According to ML-r2SCANh, Ga1 Lu1 O4 Zn1 (space group R3m, No. 160) has a static relative permittivity of 12.1.

According to ML-r²SCAN, CuBe4CoO6 (space group P63/mmc) has a static relative permittivity of 8.3.

At the ML-r²SCAN level, Ga1 P1 S3 Se1 (space group P1, No. 1) shows a static relative permittivity of 8.2.

According to ML-r²SCAN, KLuW2O8 (space group P21/c) has a static relative permittivity of 12.1.

According to ML-r2SCAN and r2SCAN+rVV10, TiC2N6H12F6 (space group C2/m, No. 12) has a static relative permittivity of 5.23.

According to ML-r²SCAN, Ba14H5C7Br14N21 (space group P-1, No. 2) has a static relative permittivity of 9.8.

At the ML-HSE06 level, YAsO4 (yttrium arsenate) (space group I41/amd, No. 141) shows a static relative permittivity of 9.3.

At the ML-PBE0 level, F2 S1 Sr2 (space group P-3m1, No. 164) shows a static relative permittivity of 8.6.

According to ML-r2SCAN, with HSE06's ε∞, In1 Mn2 Mo3 Se8 (space group R-3m, No. 166) has a static relative permittivity of 12.1.

According to ML-r²SCAN, Cd1 Cu1 Li1 S4 Si1 (space group I-4, No. 82) has a static relative permittivity of 8.4.

According to ML-r2SCAN and r2SCAN+rVV10, Al2 Bi1 S4 (space group P4/nnc, No. 126) has a static relative permittivity of 13.2.

At the ML-r2SCAN and HSE06 level, Cd3 O24 P2 Pt3 V4 (space group C2/m, No. 12) shows a static relative permittivity of 9.9.

According to ML-r²SCAN, GaPO4 (space group P1) has a static relative permittivity of 4.87.

At the ML-r2SCAN and r2SCAN+rVV10 level, Ba2 Pb1 S3 (space group P-3m1, No. 164) shows a static relative permittivity of 40.2.

At the ML-r2SCAN+U and HSE06 level, Al1 B2 Mn2 O8 Y1 (space group Pc, No. 7) shows a static relative permittivity of 10.6.

According to ML-r²SCAN, Al2 O5 Sr2 (space group Ima2, No. 46) has a static relative permittivity of 13.1.

At the ML-r²SCAN level, Al2 Gd1 La1 O6 (space group R3, No. 146) shows a static relative permittivity of 25.9.

According to ML-r2SCAN+U and HSE06, Be2 Mn1 O8 Sn2 (space group C2/m, No. 12) has a static relative permittivity of 11.3.

According to ML-r²SCAN, Ba1 Co1 O5 Yb2 (space group P4/mbm, No. 127) has a static relative permittivity of 22.3.

At the ML-r2SCAN and HSE06 level, As2 Ca1 Zn2 (space group P-3m1, No. 164) shows a static relative permittivity of 17.4.

According to ML-r2SCAN+U and PBEsol+U, Bi2Sc4O9 (space group Pbam) has a static relative permittivity of 18.0.

At the ML-r2SCANh level, As1 In3 Te3 (space group Cm, No. 8) shows a static relative permittivity of 13.8.

According to ML-r2SCAN and r2SCAN+rVV10, Ag4 La2 S5 Se3 W1 (space group Cc, No. 9) has a static relative permittivity of 13.1.

According to ML-r2SCAN+U and PBEsol+U, Al3 Ba1 O12 P3 (space group Imma, No. 74) has a static relative permittivity of 7.7.

At the ML-r²SCAN level, O8 S2 Te1 (space group C2/c, No. 15) shows a static relative permittivity of 13.5.

According to ML-HSEsol, Li4MgPtO4 (space group C2/m) has a static relative permittivity of 10.4.

According to ML-r2SCAN and r2SCAN+rVV10, Bi8In7AlO24 (space group P1) has a static relative permittivity of 33.4.

According to ML-r2SCAN+U and HSE06, NbInO3 (space group R-3) has a static relative permittivity of 22.7.

At the ML-r²SCAN level, Sr3(PO4)2 (strontium phosphate) (space group R-3m, No. 166) shows a static relative permittivity of 16.2.

According to ML-r²SCAN, Be1 Mg1 O3 Zn1 (space group P1, No. 1) has a static relative permittivity of 7.5.

At the ML-r2SCAN+rVV10 level, Bi1 Os1 Se1 (space group P21/c, No. 14) shows a static relative permittivity of 32.3.

According to ML-r2SCANh, Pd2HgSiTeS3 (space group P2/c) has a static relative permittivity of 15.3.